Crystal & Method & Remark & Young modulus [GPa] \\
\hline
non-crystalline Si-H-Co-O (25 at.% H, 8 at.% Co and 4 at.% O, balance Si, 2.322 g/cc) & ML-r2SCAN+rVV10 & a learned potential made the glass & 104 \\
non-crystalline Nb-Si-N (43 at.% Si and 11 at.% N, balance Nb, 2.909 g/cc) & ML-r2SCAN+rVV10 & a learned potential made the glass & 232 \\
non-crystalline S-Zr-Sb (21 at.% Zr and 14 at.% Sb, balance S) & ML-r2SCAN+rVV10 & a learned potential made the glass & 34.6 \\
amorphous 71.8SiO$_{2}$-28.2Y$_{2}$O$_{3}$ (mol%) & ML-r2SCAN+rVV10 & a learned potential made the glass & 89 \\